Estimates, from a fitted model

The ML-estimated elastic constant C33 of EuHg₃MnS₆ is 76 GPa.